About these data: all values are estimated by a machine-learned model of the named method and are neither calculated nor measured. Some random noise has been added.

Going by ML-predicted r2SCAN meta-GGA, the best-site segregation energy for the Nb/Si(001) interface with the Hf interstitial (remark: an idealized interface) should be -2.9 eV.
The short answer is that the ML-predicted r2SCAN meta-GGA bulk-to-interface transfer energy (dopant energy at the best interface site minus that in the semiconductor) for C at an interstitial site in the interfacial region of TaNi3/Si(001) (remark: an idealized interface) is -2.14 eV.
Note on an interface between NbAl3 and Si(111) containing the C interstitial (remark: an idealized interface): segregation energy (energy change on moving the dopant from inside the semiconductor to its most stable interface site) with ML-predicted r2SCAN meta-GGA is -2.4 eV.
The dopant segregation energy (positive if the dopant prefers the semiconductor interior to every interface site) that ML-predicted r2SCAN meta-GGA assigns to In occupying one Si site at the junction of HfN (rock salt) and Si(110) (remark: an idealized interface) is about -1.39 eV.
